Rough figures, taken from calculations and perturbed at random

Compound	Space group	Case	Theory	Binding energy (positive if they attract) (between neutral defects) [eV]
alpha-Al2O3	R-3c	Ca on Al's site next to F on O's site	approximate HSE06	8.1